Predictions of a model fitted to DFT for real and hypothetical materials.

formula; symmetry; functional; estimated band-gap energy [eV]
HgTe3Zn2; No. 119; ML-HSE06 with spin-orbit coupling; 1.09
Ca3Cl3GeLiTe4; No. 173; ML-DFT-HSE06; 1.58